Surrogate-model predictions

{"compound": "α-Al2O3", "system": "+3 state of Au_int", "method": "surrogate r2SCAN", "hopping barrier for long-range diffusion [eV]": 2.69}
{"compound": "ZrO2", "system": "Ti interstitial in the +2 charge state, tetragonal", "method": "ML-estimated HSE06", "kinetic barrier to long-range diffusion [eV]": 2.25}
{"compound": "InGaAs2", "space_group": "P-4m2", "system": "vacancy-mediated silicon diffusion, ordered zinc-blende, on As's site, paired with a vacancy of As, charge +2", "method": "ML-predicted r2SCAN", "migration barrier [eV]": 2.03}
{"compound": "polar orthorhombic HfO2", "system": "Sn on the Hf sublattice with a single Ta atom replacing Hf as its nearest neighbour", "method": "ML-HSE06", "binding energy of the neutral pair [eV]": 0.1}
{"compound": "HfZrO4", "space_group": "Pc", "system": "substitutional oxygen on the hafnium sublattice next to rhenium at a zirconium site, an ordered alloy", "method": "estimated HSE06", "association energy for O_Hf(-4) + Re_Zr(0) → O_Hf–Re_Zr(-4) [eV]": 1.07}
{"compound": "4H-SiC", "space_group": "P63mc", "system": "first-neighbour pair formed by an interstitial Cr atom and Be occupying one Si site", "method": "ML-estimated HSE06", "complex binding energy, Be_Si(-2) + Cr_i(+1) → Be_Si–Cr_i(-1) [eV]": 2.17}
{"compound": "ZB InP", "system": "titanium on the indium site paired with a tungsten atom occupying an indium site", "method": "ML-estimated HSE06", "remark": "shallow levels aren't counted", "position of the +1/0 level above the VBM [eV]": 1.18}
{"compound": "rhombohedral LaAlO3", "system": "Al_O-Mn_i complex", "method": "ML-HSE06", "remark": "shallow levels aren't counted", "transition level above valence band (+8/+7) [eV]": 1.12}
{"compound": "cubic CaF2", "system": "Ge substituting for Ca immediately neighbouring a vacancy left by a missing Ca atom", "method": "ML-predicted HSE06", "remark": "shallow levels aren't counted", "ε(+1/0) − E_V [eV]": 1.23}
{"compound": "α-quartz SiO2", "space_group": "P3221", "system": "Ba occupying one Si site as a nearest neighbour of an interstitial K atom", "method": "ML-predicted HSE06", "binding energy with pair and constituents neutral [eV]": 7.05}
{"compound": "cubic BN", "system": "complex of rhenium substituting for boron and silicon replacing a boron atom", "method": "estimated HSE06", "fixed-charge binding energy for Re_B(-1) + Si_B(-1) → Re_B–Si_B(-2) [eV]": 1.8}
{"compound": "β-Ga2O3", "system": "complex of a V_O vacancy and an extra, interstitial nickel atom", "method": "ML-predicted HSE06", "charge-conserving binding energy for v_O(0) + Ni_i(+1) → v_O–Ni_i(+1) [eV]": 0.61}
{"compound": "In2O3", "space_group": "Ia-3", "system": "W migration by the interstitial mechanism, bixbyite, charge +2", "method": "ML-estimated HSE06", "energy barrier for diffusion (excluding formation) [eV]": 1.93}
{"compound": "silicon", "system": "Mg_Si-F_i complex", "method": "ML-HSE06", "binding energy with the Fermi level at the valence band's top [eV]": 1.54}
{"compound": "hexagonal La2O3", "system": "Y_La substitution beside P replacing a La atom", "method": "ML-estimated HSE06", "complex binding energy with E_F at the conduction band's bottom [eV]": 0.18}
{"compound": "zinc-blende GaP", "space_group": "F-43m", "system": "Ag_Ga-Cr_i pair", "method": "surrogate HSE06", "remark": "shallow levels aren't counted", "charge transition level (0/-1) below the conduction band minimum [eV]": 1.19}